Note: every value here is a machine-learned estimate of the named method's result; none was calculated or measured. Some random noise has been added.

Applied to the complex formed by the molybdenum interstitial and the carbon interstitial (Mo<sub>i</sub>–C<sub>i</sub>) in diamond cubic Si (Fd-3m), ML-predicted hybrid DFT (HSE06) gives the complex binding energy (neutral pair from neutral constituents, energy cost of separating the pair) as 1.4 eV.
The short answer is that the ML-predicted hybrid DFT (HSE06) Eb (neutral pair from neutral constituents, positive if bound) for calcium at the germanium position neighboring gallium at the silicon position in zinc-blende SiGe (ordered alloy structure) is 0.5 eV.
With the ML-predicted r2SCAN+rVV10 functional, the relaxed separation energy per unit area for a layer of Tl(0001) on a substrate of Zr-ended Zr2SnC(0001) with chlorine at 5.8 atoms per nm² sandwiched between them (remark: this method has passed no lab check, and failed one on pairs that react) works out to about 0.63 J/m².
At the ML-predicted hybrid DFT (HSE06) level, the interstitial detachment energy (cost of moving the added interstitial far from the cluster, all species neutral) for a vacancy decorated with two B on adjacent substitutional sites in Si-I with an extra zinc atom between lattice sites attached is 4.3 eV.
For interstitial Mn next to interstitial Ta in 3C-SiC (F-43m), the binding energy E_b (positive = bound) for neutral defects at the ML-predicted hybrid DFT (HSE06) level of theory is about 2.59 eV.
For the Ru(0001)/B-ended HfB2(0001) interface with 11.8 atoms/nm² of chlorine (remark: this method has passed no lab check, and failed one on pairs that react), ML-predicted r2SCAN+rVV10 gives the relaxed work of adhesion as about 1.2 J/m².
We report the ML-predicted hybrid DFT (HSE06) E_b for neutral pair from neutral constituents (positive means attraction) for the Cd_Si-Pt_i complex in silicon-I as 1.64 eV.
The ML-predicted DFT (r2SCAN) prediction for the relaxed separation energy per unit area of Cr(110) in contact with Ta2C(01-11) across an interface containing oxygen impurities at 9.2e14 cm⁻² (remark: not checked against measurements) is 2.5 J/m².
The predicted relaxed interfacial work of separation for an overlayer of Ni(111) on corundum-type Ga2O3(0001) with 0.15 ML of nitrogen at the buried interface (remark: this method failed a lab check: a work of adhesion's change between two substrates), using ML-predicted r2SCAN+rVV10, is 0.8 J/m².
With ML-predicted hybrid DFT (HSE06), the binding energy of the complex (energy cost of separating the pair) for neutral pair from neutral constituents for Re on Sc's site next to interstitial Ag in cubic Sc2O3 (Ia-3) is 0.6 eV.
Within ML-predicted hybrid DFT (HSE06), the Eb for neutral defects (energy released on pairing) for the V_In–Nb_Zn pair in ZnGaInO4 (P2/m, monoclinic, ordered alloy) comes to about 5.0 eV.
According to ML-predicted hybrid DFT (HSE06), the total binding energy (neutral cluster relative to all its separate neutral parts, positive if bound) for the dopant-decorated vacancy Be2GaV in Ge equals 1.93 eV.
Applied to the Mg_Ge substitutional defect at the Nb5Si3 (relaxed from COD 1528784)/Ge(001) interface (remark: an idealized interface), ML-predicted DFT (r2SCAN) gives the solute segregation energy (energy with the dopant at its preferred interface site less that with it in the semiconductor) as -2.14 eV.
[ML-predicted hybrid DFT (HSE06)] The binding energy (positive if they attract) (between neutral defects) for a nearest-neighbor Te_O–Cl_i pair in rutile SnO2 is about 2.8 eV.
